Compound, Symmetry, Theory, Shear modulus [GPa]
Cs6Ba3B2As5P, P1, ML-r²SCAN+rVV10, 8.0
orthorhombic Hg2MoO4 (mercurous molybdate), No. 71, ML-r²SCAN+U, 15.8
trigonal Hf4MgCdTe8, No. 164, ML-r²SCAN+rVV10, 23.6
orthorhombic Ba3Sr7Ca2Ag2As3, No. 47, ML-DFT-r2SCAN, 13.2
monoclinic Li2CoN, No. 12, ML-DFT-r2SCAN, 34.4
hexagonal Si3Ni2Mg3, No. 189, ML-DFT-r2SCAN, 47.9
cubic CsRbTe, No. 216, ML-r²SCAN+rVV10, 4.60
cubic CuBi7C2O6, No. 221, ML-DFT-r2SCAN, 27.0
cubic CeAuIn, No. 216, ML-DFT-r2SCAN, 27.2
orthorhombic Al2V3SiO8, No. 38, ML-r²SCAN+U, 108
Fe6NiBi3As4O22, P21/c, ML-r²SCAN+U, 46.4
hexagonal Zn6In2GaAs3Se2S4, No. 193, ML-r²SCAN+rVV10, 29.6